Estimates, from a fitted model

# ML-estimated C11 [GPa]; ML-estimated volume per atom [Å³]; ML-estimated bulk modulus [GPa]; ML-estimated indentation hardness [GPa]; ML-estimated highest phonon frequency [cm-1]
Fe2.88Ru0.1Sn: 170, 14.01, 114, 3.79, 274
Nb3As7: 269, 18.01, 140, 7.7, 311
Fe1.39Ti1.61O4: 280, 10.64, 163, 7.6, 648
Co1.44Pt0.56: 308, 12.36, 213, 1.92, 253
FeLiF4: 107, 11.06, 61, 2.64, 622
In2YbAs3: 110, 25.4, 64, 3.73, 216
CaK3H5: 38.6, 20.0, 19.3, 1.22, 995
Ga2MnAl: 162, 15.17, 93, 4.49, 342
Mo3NiS7: 151, 16.80, 86, 5.3, 466
Ti0.44V0.56: 161, 15.46, 131, 3.45, 297
ZnCsF3: 81, 17.15, 43.3, 1.90, 415
Na4B3H13: 30.3, 10.12, 18.2, 1.01, 2379
W3PtC4: 545, 10.59, 367, 16.8, 772
Ru0.75Pt0.25: 507, 13.92, 300, 3.04, 233
Ta0.9W0.1: 293, 17.85, 207, 2.51, 180
Cr2Mg3Ca3C6S21: 63, 21.1, 34.9, 2.18, 1062
Sc0.19V0.81: 148, 15.83, 122, 3.31, 303
As0.11Fe0.89: 203, 12.19, 137, 5.6, 330
ZnVAlO5: 193, 11.47, 115, 7.3, 958
AlN0.99O0.01: 401, 10.37, 212, 18.6, 741
SnZrCa2O6: 284, 12.61, 158, 8.6, 740
Ag0.88Au0.12: 136, 17.00, 111, 1.68, 168
NiZrO: 292, 12.46, 178, 9.5, 470
NbRhB: 428, 12.16, 278, 14.9, 571
GaAlLi3F9: 101, 10.31, 60, 3.01, 694
LuSiAu3: 169, 18.08, 128, 3.49, 311
Y3S7: 124, 21.0, 72, 3.73, 439
Fe0.38Ni0.62: 237, 11.40, 175, 1.72, 289
Sn3Al2Si3O12: 190, 12.53, 81, 9.2, 1004
FeSbZn2: 135, 17.03, 88, 3.91, 255
Rh0.9Ni0.1: 404, 13.56, 250, 1.59, 234
ZnNiC2O6 [R-3]: 279, 9.24, 131, 5.4, 1463